Estimates from a network trained on simulations for materials that may not exist (not simulated directly):

ML-r²SCAN+U run on K4Fe2O5 (120) surface (space group P2_1/c) finished: occupied surface-state level above the bulk VBM = 0.386 eV
ML-r²SCAN+rVV10 run on CdSc2S4 (210) surface (space group Fd-3m) finished: occupied surface-state level above the bulk VBM = 0.266 eV
ML-r²SCAN+rVV10 run on MgZnS2 (space group P3m1), (10-12) surface finished: occupied surface-state level above the bulk VBM = 0.261 eV
ML-DFT-r2SCAN run on BiBO3 (space group R-3c), (10-17) surface finished: occupied surface-state level above the bulk VBM = 0.251 eV
ML-DFT-r2SCAN run on BaCu(SO3)2 (11-22) surface (space group P3) finished: occupied surface-state level above the bulk VBM = 0.183 eV
ML-DFT-r2SCAN run on BaAgSeCl (101) surface (space group P4/nmm) finished: occupied surface-state level above the bulk VBM = 0.261 eV
ML-r²SCAN+U run on BaNi2Mn2O8 (space group R-3), (01-12) surface finished: occupied surface-state level above the bulk VBM = 0.241 eV
ML-DFT-r2SCAN run on RaSb2O6 (201) surface (space group Pmma) finished: occupied surface-state level above the bulk VBM = 0.521 eV
ML-DFT-r2SCAN run on InRhO3 (10-14) surface (space group R-3) finished: occupied surface-state level above the bulk VBM = 0.351 eV
ML-r²SCAN+rVV10 run on BaCdTe2 (space group I4/mcm), (211) surface finished: occupied surface-state level above the bulk VBM = 0.155 eV
ML-r²SCAN+U run on KMnO2 (20-1) surface (space group C2/m) finished: occupied surface-state level above the bulk VBM = 0.233 eV
ML-r²SCAN+U run on NiP2O6 (nickel(II) metaphosphate) (space group P-31m), (10-11) slab finished: occupied surface-state level above the bulk VBM = 0.69 eV